Estimates from a network trained on simulations (not simulated directly).

With ML-r2SCAN+SOC, we obtain for trigonal TlBiMgBr6 (P-31c) a r2SCAN gap with the coupling of 2.23 eV.